Estimates, from a fitted model

Columns: ML-estimated volume per atom [Å³/atom]; ML-estimated melting point [K]; ML-estimated bulk modulus [GPa]; ML-estimated room-temperature thermal conductivity [W/(m K)]; ML-estimated highest optical mode frequency [cm⁻¹]
Al1 Cl12 Mg2 Na3 Zn1: 24 670 22 0.85 448
Al1 Ta1: 16.4 2200 180 26.1 411
F10 S2 Te2 Zn1: 16.7 500 20 0.90 728
Eu9 Pd26 Sb12 [No. 187]: 20 1400 90 10.4 193
Bi1 Ca3 O9 Ru2: 12.7 1600 130 2.14 710
Cs3BiP2O8: 18.8 1200 33 0.85 1095
H4 K2 Se6 W1: 24 580 12 0.94 1644
As1 Cl1 Ni2 O4: 13.1 1500 74 5.5 835
Bi1 Cu4 Fe1 S6 Sr1 [No. 26]: 19.6 1100 61 0.90 349
C1 Cd1 Cl1 O3 Rb1: 17.2 1100 49 1.48 1439
B1 S3 Sc1: 19.0 1300 59 5.4 902
Cs2CuBr3.68I0.32: 38 690 13 0.52 227
Si8Ag5: 17.5 980 90 15.0 395
Cl6 Li2 Pb1 [No. 162]: 23 590 20 0.89 326
Ba1 O4 Sb2: 19.7 1100 28 1.75 716
Ga2 H1 O12 P3: 11.6 1000 55 3.38 1858
CeB4H2O8F: 9.8 1200 90 3.66 2268
Ag6 Na3 O2: 17.7 920 51 5.00 373
SnH8C6N2O2 [No. 12]: 10.5 500 15 2.42 3201
Ge3 H4 K1 Li1 O11 Zr1 [No. 33]: 12.4 1000 46 1.51 1871
Fe1 O1 P1 Y1: 14.8 1900 120 5.2 552
Ba1 Ga1 H1 Sn1: 24 920 42 3.52 1000
KCoS2: 22 1200 40 4.11 412
Gd3 O4 P1 S3: 16.4 1700 100 1.52 844